Mg2NiPd3 (P1, #1) | ML-r2SCAN | electrical resistivity at 300 K 10.5 μΩ-cm
Au5Ge (R32, #155) | ML-r2SCAN | electrical resistivity at 300 K 23.9 μΩ-cm
CuGe2Sb3 (Cc) | ML-PBEsol | electrical resistivity at 300 K 46.2 μΩ-cm
Ti3N2 (R-3c) | ML-r2SCAN | electrical resistivity at 300 K 43.5 μΩ-cm
Al3Fe5CoGe4B2 (P4/mbm, #127) | ML-r2SCAN | electrical resistivity at 300 K 49 μΩ-cm
Al4In2Ga3Co2Ir7 (P4/mmm, #123) | ML-r2SCAN | electrical resistivity at 300 K 9.8 μΩ-cm
AlSi2N2 (P4/mbm) | ML-r2SCAN | electrical resistivity at 300 K 21.5 μΩ-cm
BaGeSn (P63/mmc) | ML-PBEsol with spin–orbit coupling | electrical resistivity at 300 K 62 μΩ-cm
Ag3In (I4/mmm, #139) | ML-r2SCAN | electrical resistivity at 300 K 5.2 μΩ-cm
Ti3Al2AgW6C6 (P6_3/mmc, #194) | ML-r2SCAN | electrical resistivity at 300 K 55 μΩ-cm
Nb3Cr (C2/c, #15) | ML-r2SCAN | electrical resistivity at 300 K 38.9 μΩ-cm
MnFeSb6 (Im-3m, #229) | ML-r2SCAN | electrical resistivity at 300 K 76 μΩ-cm
AlHf4N3 (P6_3/mmc, #194) | ML-r2SCAN | electrical resistivity at 300 K 44.8 μΩ-cm
Co3Au (R-3m) | ML-PBEsol with spin–orbit coupling | electrical resistivity at 300 K 5.3 μΩ-cm
La4RhSb3 (Pmm2) | ML-r2SCAN | electrical resistivity at 300 K 128 μΩ-cm
SrNiC (Pnma, #62) | ML-r2SCAN | electrical resistivity at 300 K 35.3 μΩ-cm
Tb2IrCu (P2_1/m, #11) | ML-r2SCAN | electrical resistivity at 300 K 30.2 μΩ-cm
MgHfB4 (P6/mmm, #191) | ML-r2SCAN | electrical resistivity at 300 K 10.0 μΩ-cm
ZnCrAl (P3m1) | ML-r2SCAN | electrical resistivity at 300 K 33.8 μΩ-cm
UGa3 (P6_3/mmc, #194) | ML-r2SCAN | electrical resistivity at 300 K 44.0 μΩ-cm
ZrMo2C3 (Immm, #71) | ML-r2SCAN | electrical resistivity at 300 K 53 μΩ-cm
PrPt3Si (P4mm, #99) | ML-r2SCAN | electrical resistivity at 300 K 16.3 μΩ-cm
HfAl4V7N4 (Pnnm) | ML-PBEsol | electrical resistivity at 300 K 61 μΩ-cm
ZrCoSi (Imm2, #44) | ML-r2SCAN | electrical resistivity at 300 K 86 μΩ-cm
Nb3Ag5 (P2_1/m, #11) | ML-r2SCAN | electrical resistivity at 300 K 23.6 μΩ-cm
Al3In5Au24 (P21/m) | ML-PBEsol with spin–orbit coupling | electrical resistivity at 300 K 22.2 μΩ-cm
LaSc2Pd (Cmcm, #63) | ML-r2SCAN | electrical resistivity at 300 K 111 μΩ-cm
Sr2IrBiN (Imm2, #44) | ML-PBEsol | electrical resistivity at 300 K 21.9 μΩ-cm
Mn2InCoGe4Ru2 (P3m1, #156) | ML-PBEsol | electrical resistivity at 300 K 51 μΩ-cm
In7MoO12 (R-3) | ML-r2SCAN | electrical resistivity at 300 K 32.7 μΩ-cm
Nb2Al3V6ZnSi2Ag2 (P4mm, #99) | ML-r2SCAN | electrical resistivity at 300 K 37.1 μΩ-cm
Pd5La2Nb (F222, #22) | ML-r2SCAN | electrical resistivity at 300 K 55 μΩ-cm